{"compound": "CaAsH", "space_group": "R3m", "method": "ML-DFT (r2SCAN)", "hole DOS mass mdh [mₑ]": 0.71}
{"compound": "Hf6Mn2Cr2O21", "space_group": "I-4m2", "method": "ML-r2SCAN+U", "hole DOS mass mdh [mₑ]": 3.84}
{"compound": "Cs2MoBr6", "space_group": "I4/m, no. 87", "method": "ML-r2SCAN+rVV10", "hole DOS mass mdh [mₑ]": 4.7}
{"compound": "AsON", "space_group": "I212121", "method": "ML-DFT (r2SCAN)", "hole DOS mass mdh [mₑ]": 2.81}